Estimated by a model fitted to DFT

- KF (100)/monoclinic Al₂O₃ (100): estimated r²SCAN+rVV10 work of separation (WoS) 0.6 J m⁻²
- P6222 NbSi2(10-11) on Cmcm HfTe5(010): estimated r²SCAN+rVV10 work of separation (WoS) 1 J m⁻²
- HfN (100)/ZnPdF₆ (12-32): estimated r²SCAN+rVV10 (remark: this method failed a lab check: work of separation) work of separation (WoS) 5.5 J m⁻²
- Pnma PbBr2(101) on Fm-3m NaI(110): estimated r²SCAN+rVV10 work of separation (WoS) 0.4 J m⁻²